Calculated results with some random noise added

approximate HSE06 run on m-HfO2, N_O-Cu_i pair (remark: the host may rearrange around N_O–Cu_i(-2)) finished: binding energy for N_O(-1) + Cu_i(-1) → N_O–Cu_i(-2) = -0.1 eV